Machine-learning estimates for possibly hypothetical materials (not simulated directly):

We ran ML-HSE06 on KDyCdSe3 in Cmcm (remark: 4f levels left out) and found that its predicted electronic band gap is 2.94 eV.
We ran ML-HSE06 on BiGaTiS5 in Pnma, No. 62 and found that its predicted electronic band gap is 1.33 eV.
When Zn0.8125Hg0.1875S/Ga0.625In0.375P (substrate: Ge(110)) is calculated with ML-HSE06 + spin-orbit coupling (remark: this method failed a lab check), the valence band offset ΔEv (positive if lower in the second layer) is -0.76 eV.
We ran ML-r2SCAN with HSE06's shift on amorphous Ta0.56Ca0.44O0.364N0.984 (remark: a learned potential made the glass; this method failed a lab check) and found that its predicted optical band gap (Tauc) is 3.19 eV.